ML-r2SCAN+rVV10 predicts that Pd3Sb2S8 (P-3m1, #164) (at 300 K) has a median speed (heat carriers) of 1.6 km/s.
ML-r2SCAN meta-GGA predicts that Zn2ScSbO6 (P21/m, #11) (at 300 K) has a median speed (heat carriers) of 3.3 km/s.
ML-r2SCAN+U predicts that TlNi15CrSi7O32 (Cm, #8) (at 300 K) has a median speed (heat carriers) of 3.5 km/s.
ML-r2SCAN+U gives Sr2PtSi2O7 (I4) (at 300 K) a median speed (heat carriers) of 2.5 km/s.
ML-r2SCAN meta-GGA predicts that Li4Be3(PO4)3Br sodalite (at 300 K) has a median speed (heat carriers) of 3.6 km/s.
ML-r2SCAN meta-GGA predicts that CuScSnSeS2 (Cmcm, #63) (at 300 K) has a median speed (heat carriers) of 2.0 km/s.
ML-r2SCAN+U gives RaVAs2O8 (P21/c) (at 300 K) a median speed (heat carriers) of 1.8 km/s.
ML-r2SCAN+U predicts that Cr2Ti7O17 (P-1, #2) (at 300 K) has a median speed (heat carriers) of 4.5 km/s.
ML-r2SCAN meta-GGA gives CaGe23 (Pm-3n, #223) (at 300 K) a median speed (heat carriers) of 2.5 km/s.
ML-r2SCAN+rVV10 gives Li2CdSnTe3S (Cm, #8) (at 300 K) a median speed (heat carriers) of 1.5 km/s.
ML-r2SCAN+U gives K2Nb6VCl18 (R-3, #148) (at 300 K) a median speed (heat carriers) of 2.0 km/s.
ML-r2SCAN+rVV10 gives Rb2Pu2CrH6NCl17 (C2/c) (at 300 K) a median speed (heat carriers) of 1.4 km/s.
ML-r2SCAN meta-GGA predicts that K2CdAu4P4 (Ibam) (at 300 K) has a median speed (heat carriers) of 1.3 km/s.
ML-r2SCAN meta-GGA predicts that Ra2Ta2O7 (P-3c1) (at 300 K) has a median speed (heat carriers) of 2.1 km/s.
ML-r2SCAN+rVV10 predicts that TlCu2PSe3 (P213, #198) (at 300 K) has a median speed (heat carriers) of 1.10 km/s.
ML-r2SCAN meta-GGA predicts that ErMoO4Cl (C2/m) (at 300 K) has a median speed (heat carriers) of 2.5 km/s.
ML-r2SCAN+rVV10 gives Zn2CdTeS2 (P21) (at 300 K) a median speed (heat carriers) of 2.1 km/s.
ML-r2SCAN meta-GGA predicts that BaMnPF (P4/nmm, #129) (at 300 K) has a median speed (heat carriers) of 2.3 km/s.
ML-r2SCAN meta-GGA gives RbLa2RuO6 (P21/c, #14) (at 300 K) a median speed (heat carriers) of 2.3 km/s.
ML-r2SCAN meta-GGA predicts that Nd3NiGaS7 (P63, #173) (at 300 K) has a median speed (heat carriers) of 2.4 km/s.
ML-r2SCAN meta-GGA gives MgInGaS4 (I-4) (at 300 K) a median speed (heat carriers) of 2.4 km/s.
ML-r2SCAN+U predicts that NaCaSnON (R3m, #160) (at 300 K) has a median speed (heat carriers) of 2.9 km/s.
ML-r2SCAN+rVV10 predicts that C7H13ClOPdS (P-1, #2) (at 300 K) has a median speed (heat carriers) of 2.1 km/s.
ML-r2SCAN meta-GGA predicts that Sr3Sc6Ir2Ru2O10 (R-3c, #167) (at 300 K) has a median speed (heat carriers) of 2.9 km/s.